Estimated by a model fitted to DFT

Q: What does ML-r2SCAN+rVV10 give for Im-3m V(110) on P4/mbm Mo3B2(100)?
A: The work of separation is 5.41 J/m².